Estimates for ideal, clean interfaces

With ML-predicted r²SCAN+rVV10, we obtain for the NbRh₃(100)/ZrIr₃(100) interface a work of separation (WoS) of 7.5 J/m2.